Values estimated by a neural network for real and hypothetical materials.

We ran ML-r2SCAN on the Au host with F solute at T = 900 K and found that its Gibbs free energy of grain boundary segregation is -0.4 eV. We ran ML-HSE06 + SOC on In0.875Ga0.125As/Al0.375Ga0.625As0.0625Sb0.9375 on InSb(001) (remark: this method failed a lab check) and found that its conduction band offset ΔEc (positive if lower in In0.875Ga0.125As) is 1.0 eV. We ran ML-HSEsol on Cd2SiS4 (space group No. 121) and found that its formation energy is -0.8 eV/atom. We ran ML-r2SCAN on the interface between Ir2P and In2AsP(110) and found that its interfacial energy per unit area (γ_int) is 0.8 J m⁻². We ran ML-HSE06 + SOC on the AlGaN (25% Al)/InAlN (31.25% In) interface, (10−10) orientation, at the in-plane lattice constant of GaN (remark: this method failed a lab check) and found that its conduction band offset ΔEc (positive if lower in Al0.25Ga0.75N) is -0.4 eV. When Na3SbTe3 (space group No. 74) is calculated with ML-HSE06, the predicted energy band gap is 1.3 eV. When a Cl_S center in Ge3Ir2S3 (space group No. 148) is calculated with ML-r²SCAN with HSE06 band edges (remark: further charges may be stable), the (0/-) acceptor level above the valence band is 1.2 eV. We ran ML-HSE06 on lithium antimonate (LiSbO3) (space group No. 148) and found that its electronic dielectric constant is 3.2.